formula; theory; remark; unrelaxed work of separation [J/m²]
crystalline Mo3AlN4/a-HfO2 interface; ML-r²SCAN; a learned potential made the glass; 2.44
Sb3Mo on amorphous HfSiO4; ML-r²SCAN; a learned potential made the glass; 0.16
largely disordered Ta3Ni/a-Al2O3 interface, with 7 O/nm² at the interface; ML-r²SCAN; a learned potential made the glass; 2.23
Ca3Pt/a-SiO2 interface; ML-r²SCAN; a learned potential made the glass; 2.49
La3Ir on amorphous HfSiO4; ML-r²SCAN; a learned potential made the glass; 2.45
crystalline NbTaN2/a-ZrO2 interface, with 2 O/nm² at the interface; ML-r²SCAN; a learned potential made the glass; 4.08
Ni3Ir on amorphous HfSiO4; ML-r²SCAN; a learned potential made the glass; 1.13
crystalline NbCa/a-Al2O3 interface; ML-r²SCAN; a learned potential made the glass; 3.35
AuMo/a-SiO2 interface; ML-r²SCAN; a learned potential made the glass; 0.20
crystalline Hf3Al on amorphous HfO2 with 4.5 O/nm² between them; ML-r²SCAN; a learned potential made the glass; 3.50
crystalline TiAlC2/a-HfO2 interface; ML-r²SCAN; a learned potential made the glass; 3.42
crystalline Ru3Pt on amorphous ZrO2; ML-r²SCAN; a learned potential made the glass; 1.57
crystalline Ti3Sr on amorphous HfSiO4; ML-r²SCAN; a learned potential made the glass; 3.17
Mo3Ru on amorphous HfO2 with 7 O/nm² between them; ML-r²SCAN; a learned potential made the glass; 2.79
crystalline Mo3WC4/a-HfO2 interface, with 7 O/nm² at the interface; ML-r²SCAN; a learned potential made the glass; 2.66
crystalline Ga3Ta on amorphous ZrO2 with 7 O/nm² between them; ML-r²SCAN; a learned potential made the glass; 2.64
crystalline WC on amorphous HfSiO4; ML-r²SCAN; a learned potential made the glass; 0.84
crystalline Nb3YN4/a-Al2O3 interface, with 2 O/nm² at the interface; ML-r²SCAN; a learned potential made the glass; 3.16
Tl3Ag/a-HfO2 interface; ML-r²SCAN; a learned potential made the glass; 0.34
crystalline Mo3Re on amorphous HfO2; ML-r²SCAN; a learned potential made the glass; 2.63
largely disordered Be3Pt on amorphous HfO2 with 7 O/nm² between them; ML-r²SCAN; a learned potential made the glass; 3.91
AuSr/a-SiO2 interface; ML-r²SCAN; a learned potential made the glass; 1.84
Sb3Zr on amorphous Al2O3; ML-r²SCAN; a learned potential made the glass; 0.49
largely disordered Tl3Lu/a-HfO2 interface, with 4.5 O/nm² at the interface; ML-r²SCAN; a learned potential made the glass; 3.66
Cu3Hf on amorphous Al2O3; ML-r²SCAN; a learned potential made the glass; 1.75
crystalline CuZn/a-HfSiO4 interface; ML-r²SCAN; a learned potential made the glass; 0.42
La3Bi/a-HfO2 interface; ML-r²SCAN; a learned potential made the glass; 2.86
crystalline IrZn/a-SiO2 interface; ML-r²SCAN; a learned potential made the glass; 0.62
Y3Ag on amorphous HfSiO4; ML-r²SCAN; a learned potential made the glass; 3.11
Nb3Be/a-HfO2 interface; ML-r²SCAN; a learned potential made the glass; 3.10
largely disordered Hf3Pd/a-ZrO2 interface; ML-r²SCAN; a learned potential made the glass; 4.59
crystalline Ru3Pt on amorphous Al2O3 with 2 O/nm² between them; ML-r²SCAN; a learned potential made the glass; 1.37